Properties predicted by machine learning:

In0.375Ga0.625Sb/In0.0625Ga0.9375Sb on GaSb(001) | ML-HSE06 + spin-orbit coupling (remark: this method failed a lab check) | valence band step from In0.0625Ga0.9375Sb to In0.375Ga0.625Sb 0.1 eV